Surrogate-model predictions

1. hexagonal lanthanum(0001)/Nb5N6(0001) interface: ML-r2SCAN+rVV10 work of separation 2.59 J/m²
2. hafnium(10-10)/indium borate (10-14) interface: ML-r2SCAN+rVV10 (remark: this method failed a lab check: work of separation) work of separation 2.55 J/m²
3. Pt2Ge(10-10)/PtAl(100) interface: ML-r2SCAN+rVV10 work of separation 3.07 J/m²
4. P63/mmc Tc(0001) on Pnnm CuSe2(001): ML-r2SCAN+rVV10 work of separation 3.27 J/m²
5. Na3OCl(110)/rhombohedral lanthanum aluminate (11-20) interface: ML-r2SCAN+rVV10 work of separation 0.97 J/m²
6. Immm RbO(011) on R-3m SmSI(0001): ML-r2SCAN+rVV10 work of separation 0.31 J/m²
7. β-W(110)/silver indium sulfide (110) interface: ML-r2SCAN+rVV10 (remark: this method failed a lab check: work of separation) work of separation 2.8 J/m²
8. Cmcm TiSi2(010) on P-3m1 Ge2Sb2Te5(0001): ML-r2SCAN+rVV10 (remark: this method failed a lab check: work of separation) work of separation 1.32 J/m²
9. tetragonal yttrium disilicide (001)/osmium diantimonide (010) interface: ML-r2SCAN+rVV10 (remark: this method failed a lab check: work of separation) work of separation 1.73 J/m²
10. AgMg(110) on MoSi2(001) (molybdenum disilicide structure): ML-r2SCAN+rVV10 (remark: this method has passed no lab check, and failed one on pairs that react) work of separation 2.16 J/m²
11. interface between hafnium(0001) and La-terminated lanthanum oxyorthosilicate (010) (X1 oxyorthosilicate type): ML-r2SCAN+rVV10 (remark: this method failed a lab check: a work of adhesion's change between two substrates) work of separation 1.86 J/m²
12. Fm-3m Cu(100) on P-43m Cu3VSe4(100): ML-r2SCAN+rVV10 (remark: this method failed a lab check: work of separation) work of separation 1.13 J/m²
13. zinc fluoride (100)/lead(II) oxide (100) interface: ML-r2SCAN+rVV10 work of separation 0.32 J/m²
14. I4/mcm Pt3Ge(211) on Cmcm ZrGe2(021): ML-r2SCAN+rVV10 work of separation 2.81 J/m²
15. copper(111)/ErMg(111) interface: ML-r2SCAN+rVV10 work of separation 2.74 J/m²
16. Sb2Te(0001)/β-W(111) interface: ML-r2SCAN+rVV10 work of separation 3.01 J/m²
17. hexagonal gallium nitride (10-10)/BaMg2P2(10-11) interface: ML-r2SCAN+rVV10 work of separation 1.06 J/m²
18. tantalum nitride (10-11) [P-62m]/yttrium dodecaboride (110) interface: ML-r2SCAN+rVV10 work of separation 3.64 J/m²
19. titanium trialuminide (001)/cesium tellurium bromide (100) interface: ML-r2SCAN+rVV10 (remark: this method failed a lab check: work of separation) work of separation 0.42 J/m²
20. interface between potassium(110) and tantalum hemicarbide (0001) (anti-CdI2 type): ML-r2SCAN+rVV10 (remark: this method has passed no lab check, and failed one on pairs that react) work of separation 1.01 J/m²
21. Nb2AlC(0001)/YPt3(111) interface: ML-r2SCAN+rVV10 work of separation 4.47 J/m²
22. iridium(111)/Ba2ZrO4(110) interface: ML-r2SCAN+rVV10 (remark: this method failed a lab check: work of separation) work of separation 1.55 J/m²
23. copper(100)/RuGe(100) interface: ML-r2SCAN+rVV10 (remark: this method failed a lab check: work of separation) work of separation 3.13 J/m²
24. yttrium fluoride (101)/RbErO2(10-14) interface: ML-r2SCAN+rVV10 work of separation 0.87 J/m²